Properties predicted by machine learning for materials that may not exist:

With ML-r2SCAN+rVV10, we obtain for SrBe2CdTe4Se2 (space group P21/c) (for T = 300 K) a kL (no isotope scattering) of 0.75 W/m·K.
With ML-r2SCAN, we obtain for Ti2Ni9Cu (space group P4/mmm) an estimated Eg of 0.00 eV.
Calculations on the AlTi4N3(0001) [P63/mmc]/CaSnO3(0001) [R-3] interface with ML-r2SCAN+rVV10 with HSE06 band edges (remark: this method failed a lab check) yield an n-SBH of -0.18 eV.
With ML-r2SCANh, we obtain for Lu7InTa8O32 (space group C2) a formation energy from the elements of -3.45 eV atom⁻¹.
With ML-r2SCAN, we obtain for a RuNb gate electrode on a-Al2O3 (remark: a learned potential made the glass) a W_sep (unrelaxed) of 2.45 J/m².
Calculations on monolayer InSe on NiSi2(110) with ML-r2SCAN+rVV10 with HSE06 band edges (remark: this method failed a lab check) yield an n-SBH of 0.52 eV.
With ML-r2SCAN+rVV10, we obtain for Ar(111) [Fm-3m] on Ba2ZrO4(001) [I4/mmm] (remark: this method failed a lab check) a W_sep of 0.14 J/m².
With ML-r2SCAN+rVV10, we obtain for LiCa3LaSc2Se8 (space group P2/m) a formation energy from the elements of -2.11 eV atom⁻¹.
With ML-r2SCAN, we obtain for Cs2CeYS4 (space group P2/m) an estimated Eg of 0.61 eV.
With ML-r2SCAN+rVV10, we obtain for Pm-3m CoGa(110) on C2/c Pd5B2(100) (remark: this method failed a lab check) a W_sep of 3.11 J/m².
Calculations on melt-quenched amorphous C-H (18 at.% H, balance C, mass density 1.854 g cm⁻³) with ML-r2SCAN+rVV10 (remark: a learned potential made the glass) yield a Young's modulus (Y) of 161 GPa.
With ML-r2SCAN, we obtain for ZnB2O4 (space group R-3) an estimated Eg of 5.51 eV.
With ML-r2SCAN+rVV10, we obtain for melt-quenched amorphous Nb0.4Ta0.39La0.21O2.29 (remark: a learned potential made the glass) a mass density (ρ) of 6.11 g cm⁻³.
With ML-HSE06, we obtain for Gd3LuRu4O14 (space group R-3m) an estimated Eg of 1.34 eV.
With ML-HSE06 on a learned potential's paths, we obtain for V_Cu migration in CuP2O4 (space group P42/mbc) (ion charge: 2, path: the easiest) a diffusion barrier of 0.88 eV.
With ML-r2SCAN+rVV10, we obtain for the (11-26) La15P2 surface (space group R-3) a surface energy of 0.90 J/m².
Calculations on Ca4P2O (space group I4/mmm) with ML-r2SCAN+rVV10, averaged at 300 K yield a ⟨mh*⟩ of 0.81 m_e.
Calculations on NiIn3O6 (space group Ibca) with ML-r2SCAN+U yield a formation energy from the elements of -1.63 eV atom⁻¹.
With an ML model of a dielectric-dependent hybrid with spin–orbit coupling, we obtain for the KTaO3/Ba0.5Pb0.5Zr0.75Hf0.25O3 interface grown on Ca0.5Pb0.5HfO3(001) (remark: this method failed a lab check) a hole barrier from KTaO3 into Ba0.5Pb0.5Zr0.75Hf0.25O3 of -0.66 eV.
With ML-HSE06, we obtain for CaY2Zn3 (space group P4/mmm) an estimated Eg of 0.00 eV.
Calculations on Ba4GeSiS8 (space group Pmc21) with ML-r2SCAN yield a hole mass of 2.28 m_e.
Calculations on the (001) TeO2(OH)2 surface (space group Cmce) (from the bulk band edges) with ML-HSE06 yield an ionization potential (IP) of 8.93 eV.
With ML-r2SCAN, we obtain for the (0001) surface of V2SiTe (space group P63/mmc) a *CO adsorption energy ΔE from r2SCAN of -1.66 eV.
Calculations on Al vacancy in LiAlGe2Se4 (space group P21/c) (in the growth that favours it most) with ML-r2SCAN with HSE06 band edges (remark: further charges may be stable) yield a midgap formation energy of 0.91 eV.
With ML-r2SCAN, we obtain for the (0001) Ca6Pt6AsBr2 surface (space group P-6m2) a surface energy of 0.19 J/m².
With ML-r2SCAN, we obtain for La7AgMn8O23 (space group Amm2) a compression modulus of 166 GPa.
Calculations on In3O5 (space group C2/m) with ML-r2SCAN yield a formation energy from the elements of -1.61 eV atom⁻¹.
With ML-r2SCAN on a learned potential's paths, we obtain for interstitial Ca diffusion in Ca3Co2B3 (space group Cmcm) (path: the easiest) a diffusion barrier of 0.36 eV.
With an ML model of a learned potential, we obtain for melt-quenched amorphous Si0.79Ta0.15La0.06O2.04 a mass density (ρ) of 3.15 g cm⁻³.
With ML-r2SCAN, we obtain for InAgTeSe4 (space group C2) a lattice contribution to the thermal conductivity at room temperature (directional average, single isotope per element, r2SCAN + BTE) of 0.80 W/m·K.
With ML-r2SCAN with hybrid band edges, we obtain for a film of a-Ba0.9Ta0.1O1.15 on GaN (remark: a learned potential made the glass; this method failed a lab check) an electron barrier from GaN into Ba0.9Ta0.1O1.15 of 0.97 eV.
Calculations on an AuTc gate electrode on a-HfSiO4, with 4.5 interfacial O atoms per nm² with ML-r2SCAN (remark: a learned potential made the glass; this method failed a lab check) yield an effective work function of 5.54 eV.